Estimates from a network trained on simulations for real and hypothetical materials.

## KPt$_6$TlB$_2$ [No. 191], neutral platinum monovacancy (VPt), Pt-rich
ML-r²SCAN results
formation energy: 1.1 eV

## Zr3Te [Amm2], neutral Zr vacancy, Zr-rich
ML-r²SCAN results
formation energy: 1.3 eV

## Cu2HgSnTe3O [#8], neutral Sn vacancy, tin-rich environment
ML-r²SCAN+rVV10 results
formation energy: 1.9 eV

## Nd$_2$Ni$_3$O$_8$ [No. 2], neutral neodymium monovacancy (VNd), Nd-rich
ML-r²SCAN+U results
formation energy: 12.0 eV

## CoO$_3$ [No. 221], neutral oxygen monovacancy (VO), O-rich
ML-r²SCAN results
formation energy: -0.2 eV

## FeInMoO$_6$ [No. 4], neutral molybdenum monovacancy (VMo), Mo-rich
ML-r²SCAN+U results
formation energy: 12.2 eV

## Hf$_7$Ta$_2$C$_4$N$_5$ [No. 225], neutral nitrogen monovacancy (VN), N-rich
ML-r²SCAN results
formation energy: 1.7 eV

## SrGa$_2$Te$_2$Se$_2$ [No. 66], neutral selenium monovacancy (VSe), Se-rich
ML-r²SCAN results
formation energy: 2.7 eV